ML-r2SCAN+U gives RaZnMnF7 (P21/c) a mean electron mass of 12.4 m_e. ML-DFT-HSE06 gives melt-quenched amorphous Ga35.5Sr8.9O42.9N12.8 (remark: a learned potential made the glass) an estimated gap with tail states of 3.36 eV. ML-r2SCAN+rVV10 gives the magnesium mercury selenide Mg4HgSe5 (#119) an energy of formation of -1.19 eV/atom. ML-DFT-HSE06 gives RbU2O5F (#123) an estimated band gap of 3.46 eV.